* RuV$_{3}$Ti$_{2}$ (R$\bar{3}$m, #166): ML-r2SCAN max. plasma freq. 3.43 eV